Within ML-r2SCAN meta-GGA, amorphous Al0.69La0.13Hf0.11Nb0.07O1.63 (remark: a learned potential made the glass) is found to have a low-frequency dielectric constant of 13.2.
Within ML-r2SCAN meta-GGA, amorphous Si51Ta36Ge13 oxynitride with 41% N (remark: a learned potential made the glass) is found to have a low-frequency dielectric constant of 11.0.
Within ML-r2SCAN meta-GGA, amorphous Ge19Ca26Te48S7 (remark: a learned potential made the glass) is found to have a low-frequency dielectric constant of 19.5.
amorphous 41.4Nb₂O₅·16.4La₂O₃·14.7Ta₂O₅·27.6TiO₂ was studied in ML-r2SCAN meta-GGA (remark: a learned potential made the glass), where its low-frequency dielectric constant equals 23.4.